At the ML-r2SCAN level, trigonal IrMnO10P4 (P-3m1) shows a shear modulus of 37.2 GPa.
According to ML-r2SCAN+rVV10, amorphous Se0.67Te0.33 (remark: a learned potential made the glass) has a formation energy per atom of 0.10 eV atom⁻¹.
At the ML-r2SCAN+rVV10 level, a film of VH2 (111) on VN (100) (remark: this method failed a lab check) shows an interface separation energy of 1.87 J m⁻².
At the ML-r2SCAN+rVV10 level, Sr2ScF7 (P21/c) shows an effective mass (holes) of 21.7 m_0.